Machine-learning estimates, not calculations

{"formula": "monoclinic Ga2O3(100) with a hexagonal Cr2AlC(10-10) overlayer", "xc": "surrogate r2SCAN+rVV10", "remark": "this method failed a lab check: work of separation", "W_sep [J m-2]": 0.99}
{"formula": "cubic MgPd(110) with a trigonal Ni2In3(01-11) overlayer", "xc": "surrogate r2SCAN+rVV10", "W_sep [J m-2]": 2.01}
{"formula": "hexagonal SrAgP(10-10) with a trigonal CaCd2As2(10-11) overlayer", "xc": "surrogate r2SCAN+rVV10", "W_sep [J m-2]": 0.82}
{"formula": "Pm-3m HoHg(100) on P-4m2 AlGaAs2(001) [zincblende (100)]", "xc": "surrogate r2SCAN+rVV10", "remark": "this method failed a lab check: work of separation", "W_sep [J m-2]": 2.66}
{"formula": "rhombohedral InF3(10-14) with a cubic ScNiSb(110) overlayer", "xc": "surrogate r2SCAN+rVV10", "W_sep [J m-2]": 2.32}
{"formula": "hexagonal NiSb(10-10) with a B2 HoRh(110) overlayer", "xc": "surrogate r2SCAN+rVV10", "W_sep [J m-2]": 2.21}
{"formula": "cubic LaP(100) with a hexagonal Mg(0001) overlayer", "xc": "surrogate r2SCAN+rVV10", "remark": "this method failed a lab check: work of separation", "W_sep [J m-2]": 0.9}
{"formula": "TiSi2(111) [Fddd] with a delafossite PtCoO2(0001) overlayer", "xc": "surrogate r2SCAN+rVV10", "W_sep [J m-2]": 5.38}
{"formula": "Hf(0001) on LaOBr(001) (matlockite structure)", "xc": "surrogate r2SCAN+rVV10", "remark": "this method failed a lab check: a work of adhesion's change between two substrates", "W_sep [J m-2]": 0.62}
{"formula": "hexagonal Ti(10-11) with a tetragonal CoSn2(110) overlayer", "xc": "surrogate r2SCAN+rVV10", "W_sep [J m-2]": 3.42}
{"formula": "L12 ScRh3(110) with a fcc Ac(110) overlayer", "xc": "surrogate r2SCAN+rVV10", "W_sep [J m-2]": 3.83}
{"formula": "cubic KBr(100) with a MAX-phase Ti2GaN(0001) overlayer", "xc": "surrogate r2SCAN+rVV10", "remark": "this method failed a lab check: work of separation", "W_sep [J m-2]": 0.49}
{"formula": "cubic HfC(100) with a tetragonal MoSi2(110) overlayer", "xc": "surrogate r2SCAN+rVV10", "W_sep [J m-2]": 2.64}
{"formula": "I41/amd WB(112) on Pnma ThS2(100)", "xc": "surrogate r2SCAN+rVV10", "remark": "this method failed a lab check: work of separation", "W_sep [J m-2]": 1.61}
{"formula": "tetragonal Ba2Nb5O9(001) with a cubic Nb3Sn(100) overlayer", "xc": "surrogate r2SCAN+rVV10", "W_sep [J m-2]": 1.9}
{"formula": "orthorhombic Co2Si(100) with an orthorhombic NiGe(011) overlayer", "xc": "surrogate r2SCAN+rVV10", "W_sep [J m-2]": 3.57}
{"formula": "trigonal BaMg2As2(10-11) with a cubic MgPd(100) overlayer", "xc": "surrogate r2SCAN+rVV10", "remark": "this method failed a lab check: work of separation", "W_sep [J m-2]": 1.55}
{"formula": "F-43m BeSe(110) on Pnnm RuSb2(110)", "xc": "surrogate r2SCAN+rVV10", "W_sep [J m-2]": 0.5}
{"formula": "SiO2(001) [P4_12_12] with a rhombohedral UO2F2(0001) overlayer", "xc": "surrogate r2SCAN+rVV10", "W_sep [J m-2]": 1.17}
{"formula": "fcc Rh(110) with a cubic MgAu(110) overlayer", "xc": "surrogate r2SCAN+rVV10", "W_sep [J m-2]": 3.36}
{"formula": "cubic MgAg(100) with a cubic ZrMo2(111) overlayer", "xc": "surrogate r2SCAN+rVV10", "W_sep [J m-2]": 3.1}
{"formula": "cubic Cu3Au(111) with a fcc Ac(111) overlayer", "xc": "surrogate r2SCAN+rVV10", "W_sep [J m-2]": 2.58}
{"formula": "hexagonal MoS2(0001) with a cubic LaCd(110) overlayer", "xc": "surrogate r2SCAN+rVV10", "remark": "this method failed a lab check: work of separation", "W_sep [J m-2]": 1.23}
{"formula": "Pm-3m KTaO3(110) on Pm-3m CsPbCl3(110)", "xc": "surrogate r2SCAN+rVV10", "W_sep [J m-2]": 0.7}